Surrogate-model predictions

ML-estimated DFT-HSE06 gives Al on Si's site next to Ti on C's site in 4H-SiC (P63mc) an Eb (energy released on pairing) for EF at the VBM of 1.36 eV.

estimated DFT-HSE06 predicts that a complex of an oxygen self-interstitial and a phosphorus dopant on an aluminum site in theta-Al₂O₃ has an Eb (energy released on pairing) for neutral defects of 5.09 eV.

ML-predicted DFT-HSE06 predicts that a complex of hydrogen at an interstitial site and iron at an interstitial site in GaN has an Eb (energy released on pairing) for neutral defects of 1.62 eV.

surrogate DFT-HSE06 predicts that a complex of a rhenium dopant on a silicon site and an arsenic dopant on an oxygen site in quartz (SiO₂) (No. 154) has an Eb (energy released on pairing) for EF at the CBM of 0.5 eV.